Neural-network predictions (not calculations)

3C-SiC(001) contacted by Zr2Cu by ML-r²SCAN with HSE06 band edges (remark: this method failed a lab check) => Schottky barrier Φn 0.3 eV
InAlP2(001) contacted by Au3Cu by ML-r²SCAN with HSE06 band edges (remark: this method failed a lab check) => Schottky barrier Φn 1.3 eV
GaN(0001) contacted by Hf2Ga3 by ML-r²SCAN with HSE06 band edges (remark: this method failed a lab check) => Schottky barrier Φn 0.3 eV
LaH2 on AlN(0001) by ML-r²SCAN with HSE06 band edges (remark: this method failed a lab check) => Schottky barrier Φn 1.1 eV
Ge(001) contacted by Hf3Si2 by ML-r²SCAN with HSE06 band edges (remark: this method failed a lab check) => Schottky barrier Φn 0.5 eV
AlP(001) contacted by TiNi by ML-r²SCAN with HSE06 band edges (remark: this method failed a lab check) => Schottky barrier Φn 0.5 eV
Ge(001) contacted by CaPb3 by ML-r²SCAN with HSE06 band edges (remark: this method failed a lab check) => Schottky barrier Φn 0.3 eV
AlN(000-1) contacted by Er3Si5 by ML-r²SCAN with HSE06 band edges (remark: this method failed a lab check; 4f levels left out) => Schottky barrier Φn 1.9 eV
3C-SiC(110) contacted by NbRh3 by ML-r²SCAN with HSE06 band edges (remark: this method failed a lab check) => Schottky barrier Φn 0.8 eV
c-BN(110) contacted by V3Ir by ML-r²SCAN with HSE06 band edges (remark: this method failed a lab check) => Schottky barrier Φn 3.0 eV
HfGa3 on Ga2AsP(110) by ML-r²SCAN with HSE06 band edges (remark: this method failed a lab check) => Schottky barrier Φn 1.0 eV
RhPb on 4H-SiC(000-1) by ML-r²SCAN with HSE06 band edges (remark: this method failed a lab check) => Schottky barrier Φn 1.3 eV
Pt2Ga3 on BP(110) by ML-r²SCAN with HSE06 band edges (remark: this method failed a lab check) => Schottky barrier Φn 1.4 eV
SiGe(001) contacted by TiNi by ML-r²SCAN with HSE06 band edges (remark: this method failed a lab check) => Schottky barrier Φn 0.5 eV
BAs(110) contacted by SnP3 by ML-r²SCAN with HSE06 band edges (remark: this method failed a lab check) => Schottky barrier Φn 1.2 eV
Nb6C5 on GaSb(001) by ML-r²SCAN with HSE06 band edges (remark: this method failed a lab check) => Schottky barrier Φn 0.3 eV
Eu on InAlP2(001) by ML-r²SCAN with HSE06 band edges (remark: this method failed a lab check) => Schottky barrier Φn 0.7 eV
Si(001) contacted by NbIr, with Li segregated at the interface by ML-r²SCAN with HSE06 band edges (remark: this method failed a lab check) => Schottky barrier Φn 0.5 eV
Si(111) contacted by Co2P by ML-r²SCAN with HSE06 band edges (remark: this method failed a lab check) => Schottky barrier Φn 0.5 eV
RhGa on ZnO(000-1) by ML-r²SCAN with HSE06 band edges (remark: this method failed a lab check) => Schottky barrier Φn 0.1 eV
AlGaN2(000-1) contacted by La2Sn5 by ML-r²SCAN with HSE06 band edges (remark: this method failed a lab check) => Schottky barrier Φn 2.4 eV
TaV2 on Si(111) by ML-r²SCAN with HSE06 band edges (remark: this method failed a lab check) => Schottky barrier Φn 0.4 eV
ZrNi on InP(110) by ML-r²SCAN with HSE06 band edges (remark: this method failed a lab check) => Schottky barrier Φn 0.3 eV
InGaAs2(001) contacted by ScPd by ML-r²SCAN with HSE06 band edges (remark: this method failed a lab check) => Schottky barrier Φn -0.3 eV